Compound	Theory	Remark	Result
Y2O3–Al2O3 glass (65 mol% Y2O3, 35 mol% Al2O3)	ML-HSE06	a learned potential made the glass	predicted bandgap energy with band tails included 5.04 eV
amorphous As37Ge17Ga12S34	ML-HSE06	a learned potential made the glass	predicted gap without tail states 1.97 eV